Neural-network predictions for materials that may not exist:

ML-r2SCAN meta-GGA run on Ti3Si on an amorphous HfO2 substrate, with 2 O/nm² at the interface (remark: a learned potential made the glass; this method failed a lab check) finished: effective work function = 3.67 eV
an ML model of a dielectric-dependent hybrid + spin-orbit coupling run on La0.5Bi0.5Ga0.75In0.25O3/NaTa0.75Nb0.25O3 on a (001) SrTiO3 substrate (remark: this method failed a lab check) finished: electron barrier from the first layer into the second = -0.79 eV
ML-r²SCAN+rVV10 with HSE06 band edges run on Os(0001) on BiOCl(001) (matlockite structure) finished: electron barrier = 0.08 eV
ML-r2SCAN meta-GGA run on Fe4GeRu15 [P4/mmm] finished: shear modulus = 132 GPa
ML-r2SCAN meta-GGA run on H4OPdSr3 [P4/mmm], Pd_Sr–Sr_Pd double antisite, charge: 0 finished: energy to exchange two nearby atoms = 4.95 eV
ML-r2SCAN meta-GGA run on La2N [Pnnm] finished: energy of formation = -1.01 eV per atom
ML-r2SCAN meta-GGA run on AlPt2Rh [I4/mmm] finished: estimated band gap = 0.00 eV
ML-r²SCAN+rVV10 with HSE06 band edges run on monoclinic Cu₂CdSiTe₃S [No. 8], Tm on the Cu site, in the growth limit that most favours this defect (remark: further charges may be stable) finished: formation energy with Fermi level in mid gap = 3.20 eV
ML-r2SCAN meta-GGA run on AgO3Pd [Pn-3] finished: bulk modulus = 176 GPa
ML-r²SCAN+rVV10 with HSE06 band edges run on rhombohedral HgIn(01-12) contact on hexagonal ZnO(11-20) (remark: this method failed a lab check) finished: electron barrier = 0.01 eV
ML-HSE06 hybrid DFT run on amorphous Ge25As19Te47Se9 (remark: a learned potential made the glass) finished: estimated gap without tail states = 1.41 eV
ML-r2SCAN meta-GGA run on CaO2V [Fd-3m] finished: shear modulus = 95 GPa
ML-r2SCAN meta-GGA run on CsO2Tl [R-3m] finished: electronic permittivity = 5.13
an ML model of a learned potential run on a-Ge7Si37Se40S16 (at.%) finished: density = 2.95 g/cm³
ML-r²SCAN+rVV10 run on AlBa5InP6 [Pmn21], (120) slab, from the bulk band edges finished: ionization potential = 3.16 eV
ML-r²SCAN, without spin-orbit coupling, averaged at 300 K, over all directions run on Ca3CdMgO5 [P1] finished: mean hole mass = 2.49 mₑ
ML-r²SCAN with HSE06 band edges run on PtSn2 on top of Si(001), with Ti segregation (remark: this method failed a lab check) finished: electron barrier = 0.51 eV
ML-r²SCAN+rVV10 run on Zr-terminated ZrB2(0001) (aluminium diboride type)–Na(110) interface (remark: this method failed a lab check) finished: work of separation = 1.31 J/m²
ML-r²SCAN with HSE06's shift run on a-In36As14Te30Se20 (at.%) (remark: a learned potential made the glass; this method failed a lab check) finished: estimated Tauc gap = 0.85 eV
ML-r²SCAN+rVV10 run on Fm-3m SrS(100) on I4/mmm TiH2(101), fit 2 (remark: this method failed a lab check) finished: work of separation = 0.68 J/m²
ML-r²SCAN with HSE06's shift run on a-As54Te17Se23S6 (at.%) (remark: a learned potential made the glass; this method failed a lab check) finished: estimated Tauc gap = 1.04 eV
ML-r²SCAN+rVV10 run on Ge5O(AsO4)6 [R-3c] finished: mean electron mass = 0.45 electron masses
ML-r²SCAN+rVV10 run on TiSi2(010) (C54 structure)–Pd(111) interface (remark: this method failed a lab check) finished: work of separation = 4.34 J/m²
ML-r²SCAN with HSE06's shift run on amorphous Zr62Sr38 oxide (remark: a learned potential made the glass; this method failed a lab check) finished: estimated Tauc gap = 5.26 eV